Rough figures, taken from calculations and perturbed at random

approximate hybrid DFT (HSE06) gives Mg at the Ga position adjacent to O at the As position (Mg(Ga)–O(As)) in ZB GaAs (remark: the host may rearrange around O_As(-1)) a binding energy E_b ((Mg(Ga)-O(As))[2−] from Mg(Ga)[−] + O(As)[−], positive if bound) of 1.16 eV.

approximate hybrid DFT (HSE06) predicts that Al at the Zr position adjacent to an interstitial H atom (Al(Zr)–H(i)) in monoclinic ZrO2 has a binding energy E_b (neutral defects, positive if bound) of 4.87 eV.

approximate hybrid DFT (HSE06) predicts that Ga on Ge's site next to N on Ge's site in diamond-cubic Ge (Fd-3m) has a binding energy E_b ((Ga(Ge)-N(Ge))[−] from Ga(Ge)[−] + N(Ge)[0], positive if bound) of 0.69 eV.

approximate hybrid DFT (HSE06) gives migration of the Ni interstitial in wurtzite BeO (q = 0) a 2D migration barrier in the (0 0 1) plane of 0.01 eV.

approximate hybrid DFT (HSE06) predicts that a vacancy of O next to interstitial H in cubic Y2O3 (Ia-3) (remark: the atom fills the vacancy) has an E(+/−) - E_VBM of 5.06 eV.

approximate hybrid DFT (HSE06) gives N at the O position adjacent to Si on the Hf site (N(O)–Si(Hf)) in zircon-type HfSiO4 a binding energy E_b ((N(O)-Si(Hf))[+] from N(O)[+] + Si(Hf)[0], positive if bound) of 1.59 eV.

approximate hybrid DFT (HSE06) predicts that migration of the Ga interstitial in zinc blende InP (q = +1) has a ΔE_m for 3D migration of 1.34 eV.

approximate DFT (r2SCAN) predicts that migration of the Mo interstitial in diamond-cubic Si (q = 0) (remark: At the highest saddle the closed shell isn't the lowest electronic state; If the spin changes on the way, to 2 unpaired electrons, the barrier in r2SCAN could be as low as 2.26 eV; If the spin changes on the way, to 2 unpaired electrons, the barrier in HSE06 could be as low as 2.20 eV; If the spin changes on the way, to 4 unpaired electrons, the barrier in r2SCAN in the smaller cell could be as low as 2.32 eV) has a ΔE_m for 3D migration of 2.78 eV.